# ML estimates for known or invented materials (not first-principles results)

At the ML-r²SCAN level, Ir3Fe2MnSc3Mg3 in P4/nmm, tetragonal shows a plasma frequency of 2.44 eV.
According to ML-r²SCAN, Sr3AgGa2 in Cmmm has a plasma frequency of 4.54 eV.
According to ML-r²SCAN, Sc2Rh4FeCr in P4/mmm, tetragonal has a plasma frequency of 2.85 eV.
According to ML-r²SCAN, Rh2TmGe2 in I4/mmm, tetragonal has a plasma frequency of 4.12 eV.
At the ML-r²SCAN level, ReTa11Si24 in C2, monoclinic shows a plasma frequency of 2.72 eV.
At the ML-r2SCAN+rVV10 level, ZnPt2Y2 in R-3m, rhombohedral shows a plasma frequency of 4.29 eV.
According to ML-r²SCAN, AlPt6Ge in P-6m2, hexagonal has a plasma frequency of 3.07 eV.
According to ML-r²SCAN, In3Ag3La2Ca in Amm2, orthorhombic has a plasma frequency of 3.03 eV.
At the ML-r2SCAN+U level, Ni4Ag3AlO12 in Im-3, cubic shows a plasma frequency of 2.49 eV.
According to ML-r²SCAN, Al4Fe2Pd7Au in Pmm2 has a plasma frequency of 4.33 eV.
At the ML-r²SCAN level, Y6Ir2Ga in Immm shows a plasma frequency of 1.63 eV.
At the ML-r²SCAN level, Rh3HfB2 in P6/mmm, hexagonal shows a plasma frequency of 5.20 eV.